Values estimated by a neural network for materials that may not exist (not calculations)

With ML-DFT-r2SCAN, we obtain for NbO on BP(110) an interfacial energy σ of -0.08 J/m².

Calculations on Au3In on Ga2AsSb(110) with ML-DFT-r2SCAN yield an interfacial energy σ of 0.31 J/m².

Calculations on Mo on 6H-SiC(0001) with ML-DFT-r2SCAN yield an interfacial energy σ of 1.85 J/m².

Calculations on Ta2AlC on c-BN(001) with ML-DFT-r2SCAN yield an interfacial energy σ of 3.12 J/m².

Calculations on TiC on c-BN(001) with ML-DFT-r2SCAN yield an interfacial energy σ of 2.51 J/m².

Calculations on the ScNi₂/InP(110) interface with ML-DFT-r2SCAN yield an interfacial energy σ of -0.20 J/m².

Calculations on the Bi/In₂AsP(001) interface with ML-DFT-r2SCAN yield an interfacial energy σ of 0.55 J/m².

Calculations on the Y₃Si₅/Cd₂SeTe(001) interface with ML-DFT-r2SCAN yield an interfacial energy σ of -0.47 J/m².

With ML-DFT-r2SCAN, we obtain for the NiSb/CdS(0001̄) interface an interfacial energy σ of 0.77 J/m².

Calculations on the MoN/CdZnTe₂(001) interface with ML-DFT-r2SCAN yield an interfacial energy σ of -2.24 J/m².

Calculations on ReO3 on α-Ga2O3(0001) with ML-DFT-r2SCAN yield an interfacial energy σ of 0.64 J/m².

Calculations on the IrSi/ZnO(101̄0) interface with ML-DFT-r2SCAN yield an interfacial energy σ of 1.11 J/m².

Calculations on TiPdGe on ZnS(110) with ML-DFT-r2SCAN yield an interfacial energy σ of 0.63 J/m².

With ML-DFT-r2SCAN, we obtain for the V₅Si₃/3C-SiC(001) interface an interfacial energy σ of 2.59 J/m².

Calculations on the Nb₃Ga₂/ZnO(101̄0) interface with ML-DFT-r2SCAN yield an interfacial energy σ of 1.05 J/m².

With ML-DFT-r2SCAN, we obtain for the TiPt₃/β-Ga₂O₃(001) interface an interfacial energy σ of 0.82 J/m².

With ML-DFT-r2SCAN, we obtain for HfIr3 on AlGaSb2(001) an interfacial energy σ of 0.73 J/m².

With ML-DFT-r2SCAN, we obtain for NbSn2 on SiGe(001) an interfacial energy σ of 0.95 J/m².

With ML-DFT-r2SCAN, we obtain for the Sc/AlN(101̄0) interface an interfacial energy σ of -0.21 J/m².

With ML-DFT-r2SCAN, we obtain for the TiZn₂/Si(001) interface an interfacial energy σ of 0.58 J/m².

Calculations on the Hf₅Sn₃/BP(110) interface with ML-DFT-r2SCAN yield an interfacial energy σ of 0.68 J/m².

With ML-DFT-r2SCAN, we obtain for the Y₅Ge₃/SiGe(001) interface an interfacial energy σ of 0.19 J/m².

Calculations on the Hf₃Si₂/SiGe(110) interface with ML-DFT-r2SCAN yield an interfacial energy σ of 1.05 J/m².

With ML-DFT-r2SCAN, we obtain for the ScAl₃/O-terminated diamond(001) interface an interfacial energy σ of -4.58 J/m².